These calculated values have been blurred a little, so none is exact

## monoclinic HfO2 (P21/c), complex of Y at a site normally held by Hf and substitutional Ca on the Hf site at nearest-neighbour separation
approximate HSE06 results
energy gain upon Ca_Hf(-2) + Y_Hf(-1) → Ca_Hf–Y_Hf(-3): -0.99 eV

## sinoite (Si2N2O), first-neighbour pair formed by the N vacancy and one F atom in place of a host O atom
approximate HSE06 results
remark: F_O–v_N can rearrange into a lower defect; v_N(0) can rearrange into a lower defect; v_N can rearrange into a lower defect
binding energy for F_O(-1) + v_N(0) → F_O–v_N(-1): 1.34 eV

## zinc-blende GaP, first-neighbour pair formed by the V_Ga defect and Mg on the Ga sublattice
approximate HSE06 results
remark: Mg_Ga–v_Ga(0) can rearrange into a lower defect; Mg_Ga–v_Ga can rearrange into a lower defect; v_Ga can rearrange into a lower defect
binding energy of the 0 complex: 0.71 eV

## hafnon, HfSiO4, substitutional F on the O sublattice next to Y at a Hf site
approximate HSE06 results
binding energy at E_F = mid-gap: 0.76 eV